orthorhombic MgAgFrS2 [Cmme], substitutional F on the S site | an ML model of the study of a defect (r²SCAN+rVV10, against HSE06's band edges, with one trapped carrier's self-interaction removed) (remark: further charges may be stable) | defect's formation energy in mid-gap, under the growth that favours it 1.97 eV
rhombohedral ScBi7Ge6O24 [R3] | ML-HSE | electronic permittivity 4.19
largely disordered AuW–a-HfO2 interface, with 7 O/nm² at the interface | ML-r²SCAN (remark: a learned potential made the glass; this method failed a lab check) | effective work function 5.28 eV
amorphous La27As18Se55 | ML-r²SCAN+rVV10 (remark: a learned potential made the glass) | Young's modulus 36.2 GPa
rhombohedral Y13Li3O10Br6 [R3m] | ML-r²SCAN | bulk modulus 59 GPa
orthorhombic TiSrO3 [Pbcm] | ML-r²SCAN | electronic permittivity by r2SCAN 5.12
monolayer WSSe (Se side down) supported on Ir(111) | ML-r²SCAN+rVV10 | unrelaxed work of separation 0.98 J/m²
CaSc2S4 [Pnma], Yb on Ca's site | ML-DD-RSH-CAM (remark: further charges may be stable) | transition level above valence band (0/-1) 2.68 eV
monoclinic NiAs2O6 [C2/c] | ML-r²SCAN+U (remark: without LO-TO splitting) | highest zone-center phonon 976 cm-1
monoclinic In31AuTe16Se32 [Cm] | ML-r²SCAN+rVV10 | bulk modulus 19.6 GPa
orthorhombic GaCu2Ge [Amm2] | ML-r²SCAN | predicted band gap 0.00 eV
Ga(010)/InTaO4(010) | ML-r²SCAN+rVV10 (remark: this method failed a lab check) | work of separation 1.21 J/m²
tetragonal Cd4TeSeS2 [I-42m] | ML-r²SCAN+rVV10 | electron effective mass 0.127 m_e
La(111) on CaMoO4(001) (scheelite structure) | ML-r²SCAN+rVV10 with HSE06 band edges | electron barrier 0.46 eV
Ni3Ti2 glass | ML-r²SCAN (remark: a learned potential made the glass) | density 7.05 g/cm³
Al2W3O12 [Pbcn] | ML-HSE | predicted band gap 6.18 eV
rhombohedral GaNiLi3(10-14) surface [R3m] | ML-r²SCAN | work function 3.04 eV
LaAu2 [P63/mmc] | ML-r²SCAN | formation energy -0.84 eV/atom
orthorhombic MgCaBa3Si2N6 [Cmc21] | ML-r²SCAN | hole mass 1.64 m_e
amorphous SiAsTeSe (atomic ratio Si:As:Te:Se = 17:24:20:39) | an ML model of a learned potential | density 4.00 g/cm³
largely disordered Hf3Rh–a-Al2O3 interface | ML-r²SCAN (remark: a learned potential made the glass) | unrelaxed work of separation 4.09 J/m²
crystalline Nb3WC4–a-HfSiO4 interface | ML-r²SCAN (remark: a learned potential made the glass) | unrelaxed work of separation 0.99 J/m²
Ta3Y–a-HfSiO4 interface | ML-r²SCAN (remark: a learned potential made the glass; this method failed a lab check) | effective work function 3.75 eV
Mg3Rh4Ga [P4/mmm], Rh migration by the interstitial mechanism, path: the easiest | ML-r²SCAN on a learned potential's paths | migration barrier 0.15 eV